compound  symmetry  method  reflectance (dip in reflectance) [%]
rhombohedral AlSn$_{8}$La$_{3}$  R3m  ML-r²SCAN  59
monoclinic Ca$_{2}$Au$_{2}$Si$_{2}$Cr  C2/m  ML-r²SCAN  44
tetragonal Rh$_{4}$Mg$_{4}$Ba$_{5}$  I4/m  ML-r²SCAN  51
monoclinic TiY$_{4}$S$_{7}$  Cm  ML-r²SCAN  15
tetragonal Ga$_{5}$RhPd$_{4}$  P4/mmm  ML-r²SCAN  38
tetragonal Pd$_{5}$Zn$_{10}$Ti$_{12}$Sc$_{3}$  P4/mmm  ML-r²SCAN  48
tetragonal Cu$_{2}$Zr$_{3}$Mg  P4/mmm  ML-r²SCAN  45
orthorhombic Os$_{6}$Ga$_{5}$In$_{3}$Zn$_{15}$Tm  Pmmn  ML-r²SCAN  44
tetragonal AuRhTa$_{2}$N  P4/mmm  ML-r²SCAN  48
orthorhombic Cu$_{2}$IrZr$_{3}$  Cmmm  ML-r²SCAN  35
PdCu2  Pnnm  ML-r²SCAN  54
orthorhombic FeCrO  Cmmm  ML-r²SCAN  44
monoclinic MnCoYBaO$_{5}$  Cm  ML-r²SCAN+U  10
orthorhombic KSr  Cmcm  ML-r²SCAN  45
monoclinic HfGa$_{7}$Co$_{2}$PIr$_{4}$  Cm  ML-r²SCAN  45
orthorhombic Al$_{5}$Ti  Cmmm  ML-r²SCAN  60
orthorhombic Fe$_{3}$Ga$_{3}$Zn$_{2}$Nb$_{12}$Zr$_{12}$  Pmma  ML-r²SCAN  53
tetragonal RhSrSb$_{5}$  P4/mmm  ML-r²SCAN  55
tetragonal InCa$_{2}$La$_{2}$  P4/mbm  ML-r²SCAN  52
GaMg2Au4Zn  R-3m  ML-r²SCAN  75
cubic PtRhSb  F$\bar{4}$3m  ML-r²SCAN  40
tetragonal Al$_{2}$PdRhCo$_{2}$Mn$_{2}$  P$\bar{4}$m2  ML-r²SCAN  44
tetragonal DyThB$_{2}$Pd$_{2}$  I4/mcm  ML-r²SCAN  43
tetragonal Si$_{4}$NiCu  P4/mmm  ML-r²SCAN  45
orthorhombic Sr$_{5}$Ga$_{3}$Ca$_{2}$  Ibam  ML-r²SCAN  46
trigonal Zn$_{2}$Au$_{2}$MgBa  P$\bar{3}$m1  ML-r²SCAN  49
monoclinic Ca$_{4}$Ba$_{3}$CBr$_{2}$N  Cm  ML-r²SCAN+rVV10  19
O3Rh4As4  Immm  ML-r²SCAN  40
tetragonal Ir$_{2}$MnTi$_{3}$  P4/mmm  ML-r²SCAN  52
rhombohedral Y₄MnCu₂In  R3̄m, rhombohedral  ML-r²SCAN  39
orthorhombic Li$_{4}$As$_{3}$  Pnma  ML-r²SCAN  25
trigonal ZnSn$_{2}$Sc$_{6}$  P$\bar{3}$1m  ML-r²SCAN  40